Estimated by a model fitted to DFT

Sr₃Ti₂O₇(001) (I4/mmm) with a HoTl(110) (Pm3̄m) overlayer / ML-estimated r²SCAN+rVV10 (remark: this method failed a lab check: work of separation) / work of separation: 1.3 J/m²
CuBSe₂(101) (I4̄2d) with a La(110) (Fm3̄m) overlayer / ML-estimated r²SCAN+rVV10 (remark: this method failed a lab check: work of separation) / work of separation: 2.2 J/m²
Pm-3m HfIr3(111) on P63/mmc Ti3AlC2(0001) / ML-estimated r²SCAN+rVV10 / work of separation: 5.6 J/m²
TlCl(110) (Pm3̄m) with a W₂C(010) (Pbcn) overlayer / ML-estimated r²SCAN+rVV10 (remark: this method failed a lab check: work of separation) / work of separation: 1.5 J/m²
InF₃(101̄4) (R3̄c) with a Ta₂Se(001) (P4/nmm) overlayer / ML-estimated r²SCAN+rVV10 (remark: this method failed a lab check: work of separation) / work of separation: 0.6 J/m²
F-43m SiGe(110) on Pnma YScO3(001) / ML-estimated r²SCAN+rVV10 / work of separation: 1.9 J/m²
TiN(100) (Fm3̄m) with a Hf₅Te₄(100) (I4/m) overlayer / ML-estimated r²SCAN+rVV10 / work of separation: 0.6 J/m²
TiIr₃(110) (Pm3̄m) with a La(110) (Fm3̄m) overlayer / ML-estimated r²SCAN+rVV10 / work of separation: 4.5 J/m²
MgBe₂N₂(0001) (P3̄m1) with a Ti₃Ge(101) (I4̄) overlayer / ML-estimated r²SCAN+rVV10 (remark: this method failed a lab check: work of separation) / work of separation: 1.6 J/m²
Au(100) (Fm3̄m) with a Ni₃C(112̄3) (R3̄c) overlayer / ML-estimated r²SCAN+rVV10 / work of separation: 3 J/m²
YB₁₂(110) (Fm3̄m) with a ScGe₂(010) (Cmcm) overlayer / ML-estimated r²SCAN+rVV10 / work of separation: 2.7 J/m²
Pa-3 PdAs2(111) on P63/mmc WSe2(0001) / ML-estimated r²SCAN+rVV10 (remark: this method failed a lab check: work of separation) / work of separation: 0.7 J/m²
TaN(100) (Fm3̄m) with a FePt(101) (P4/mmm) overlayer / ML-estimated r²SCAN+rVV10 / work of separation: 3.2 J/m²
Pm-3m TbMg(110) on P42/mnm ZnF2(100) / ML-estimated r²SCAN+rVV10 (remark: this method failed a lab check: work of separation) / work of separation: 3.2 J/m²
Pm-3n Cr3Si(100) on Pnma Nb2C(100) / ML-estimated r²SCAN+rVV10 / work of separation: 4.8 J/m²
GaAs(111)B (F4̄3m) with an AlB₂(0001) (P6/mmm) overlayer / ML-estimated r²SCAN+rVV10 (remark: this method failed a lab check: work of separation) / work of separation: 1.4 J/m²
TiTc(110) (Pm3̄m) with a MoO₂(101) (P4₂/mnm) overlayer / ML-estimated r²SCAN+rVV10 / work of separation: 3.7 J/m²
Pd(111) deposited on ZrN(110) (rock salt type) / ML-estimated r²SCAN+rVV10 (remark: this method has passed no lab check, and failed one on pairs that react) / work of separation: 3.8 J/m²
P63/mmc Ta2AlC(0001) on Pnma NaMgF3(001) / ML-estimated r²SCAN+rVV10 (remark: this method failed a lab check: work of separation) / work of separation: 1 J/m²
Pr₂O₂S(011̄1) (P3̄m1) with an YCu₅(101̄0) (P6/mmm) overlayer / ML-estimated r²SCAN+rVV10 (remark: this method failed a lab check: work of separation) / work of separation: 1.2 J/m²
P6/mmm NbB2(11-20) on Pm-3m CoAl(110) / ML-estimated r²SCAN+rVV10 / work of separation: 3.8 J/m²
Pt₂B(101̄0) (P6₃/mmc) with an AuSn₄(001) (Ccce) overlayer / ML-estimated r²SCAN+rVV10 / work of separation: 1.9 J/m²
SrTiO₃(100) (Pm3̄m) with a Pb₂OClF(111) (Cmme) overlayer / ML-estimated r²SCAN+rVV10 / work of separation: 1.2 J/m²
SnO₂(100) (P4₂/mnm) with an AgCl(100) (Fm3̄m) overlayer / ML-estimated r²SCAN+rVV10 / work of separation: 0.6 J/m²